Surrogate-model predictions

{"formula": "Zn (10-10) (P6_3/mmc)/Nb2O5 (001) (C2/c)", "xc": "ML-estimated r2SCAN+rVV10", "remark": "this method failed a lab check: work of separation", "work of separation per unit area [J m⁻²]": 0.49}
{"formula": "ScPd3 (100) (Pm-3m)/CaHI (001) (P4/nmm)", "xc": "ML-estimated r2SCAN+rVV10", "remark": "this method failed a lab check: work of separation", "work of separation per unit area [J m⁻²]": 0.69}
{"formula": "Y2C (0001) (R-3m)/Os (0001) (P6_3/mmc)", "xc": "ML-estimated r2SCAN+rVV10", "work of separation per unit area [J m⁻²]": 3.8}
{"formula": "Fm-3m Al(100) on Pm-3m YMg(111)", "xc": "ML-estimated r2SCAN+rVV10", "work of separation per unit area [J m⁻²]": 2.33}